Read every value below as a machine-learned estimate of what the stated method would give, not as a calculation or measurement. Some random noise has been added.

If surrogate r2SCAN is used for substitutional Ge at an interface site in the MgGa2/Si(111) stack (remark: an idealized interface), the resulting bulk-to-interface transfer energy (dopant energy at the best interface site minus that in the semiconductor) is about -0.3 eV.
Property: interface segregation energy (lowest-energy interface site minus semiconductor bulk site); system: interstitial Nb at the plane of contact between TiAl and Si(001) (remark: an idealized interface); surrogate r2SCAN value: about -2.6 eV.
Surrogate r2SCAN predicts the segregation energy (negative when the best interface site is more stable than a site inside the semiconductor) for the S-on-Si substitution in the interfacial region of amorphous Y0.9Hf0.1O1.55/SiGe3(001) (remark: an idealized interface; a learned potential made the glass) to be -0.84 eV.
Using surrogate r2SCAN, we find that the minimum segregation energy (interface minus semiconductor interior, at the most favourable site) for one Ag atom in an interstitial position where HfOs meets Si(110) (remark: an idealized interface) is -2.0 eV.
If you need the interface segregation energy (referenced to the dopant inside the semiconductor, negative if the best interface site attracts it) for As at a site normally held by Si at the buried interface of ErAs-covered Si(001) (remark: an idealized interface), surrogate r2SCAN gives about -1.3 eV.
Within the surrogate r2SCAN approximation, the minimum segregation energy (interface minus semiconductor interior, at the most favourable site) for a single Cr interstitial placed at the RhSi-on-Ge(001) interface (remark: an idealized interface) takes the value about -2.2 eV.
For reference, the surrogate r2SCAN interfacial segregation energy (energy at the preferred interface site, taking the semiconductor interior as zero) for an interstitial F atom at the interface of Zn (hcp) on Si(111) (remark: an idealized interface) is -0.9 eV.
For the Al interstitial placed at the Cr3Si-on-Si(001) interface (remark: an idealized interface), we find the surrogate r2SCAN solute segregation energy (energy with the dopant at its preferred interface site less that with it in the semiconductor) to be about -2.23 eV.
